These calculated values have been blurred a little, so none is exact.

[approximate HSE] The E_mig for 3D diffusion for Sbᵢ diffusion in diamond-cubic Si (1+ charge state) (remark: In r2SCAN a form with the displaced host atom further from the guest, or the host further rearranged, lies up to 0.3 eV below the lowest compact form) is 1.2 eV.
The approximate HSE prediction for the conduction band step from Si to Si₀.₅Ge₀.₅ of the Si₀.₅Ge₀.₅-on-Si(111) heterojunction (remark: the alloy is an ordered stand-in) is about 0.1 eV.
The migration barrier height along [1 0 1] obtained with approximate r²SCAN for Moᵢ diffusion in monoclinic HfO₂ (2+ charge state, unpaired electrons: 2) is 2.64 eV.
This section concerns a WSSe/MoTeS van der Waals heterostructure, whose conduction band step from MoTeS to WSSe in approximate r2SCAN+rVV10 with HSE06 band edges is 1.76 eV.
Result for Si0.375Ge0.625/Si on Si0.75Ge0.25(001), approximate HSE06 + spin-orbit coupling level, conduction band step from Si₀.₃₇₅Ge₀.₆₂₅ to Si: about -0.24 eV.
For rhombohedral antimony telluride (0001) deposited on trigonal GST(0001), we find the approximate r2SCAN+rVV10 with HSE06 band edges conduction band step from Ge₂Sb₂Te₅ to Sb₂Te₃ to be about -0.40 eV.
Approximate HSE puts the trap depth E_c − E_t (4+/5+) for the N_O–F_O complex in HfO₂ (Pca2₁, no. 29) (remark: F_O–N_O(+5) may not be converged) at 5.01 eV.
This section concerns PbFI on PbI2, whose conduction band step from PbI₂ to PbFI in approximate r2SCAN+rVV10 with HSE06 band edges is about 0.4 eV.
With the approximate HSE functional, the pair binding energy for (Be_B-V_B)⁰ from Be_B⁰ + V_B⁰ (energy released on pairing) for Be on B's site next to a vacancy of B in h-BN (P63/mmc) (remark: Be_B–v_B(0) can rearrange into a lower defect; Be_B–v_B(0) has rearranged away from the named sites; Be_B–v_B can rearrange into a lower defect; v_B can rearrange into a lower defect) works out to about 2.1 eV.
What does approximate r²SCAN give for the E_seg (relative to bulk In₀.₅Ga₀.₅As) of C incorporated on the As sublattice at the In₀.₅Al₀.₅As-on-In₀.₅Ga₀.₅As(001) interface (1.44×10¹⁴ per cm²)? -0.2 eV.
In the approximate r2SCAN (Ansatz, on a learned potential's structure, mesh ang: 32) description of a Σ27(115) CSL boundary in rhodium with an interstitial B atom in void 1, the E_seg per defect is -1.09 eV.
With the approximate HSE functional, the metastable trap depth E_c − E_t (-/0) for the Na_Zn–Na_Zn complex in sphalerite (SZn) works out to 1.96 eV.
Approximate dielectric-dependent hybrid + spin-orbit coupling puts the valence band step from BaSnO₃ to BaHf₀.₂₅Ti₀.₇₅O₃ for the BaHf₀.₂₅Ti₀.₇₅O₃–barium stannate heterointerface grown on BaSnO₃(001) at 0.7 eV.
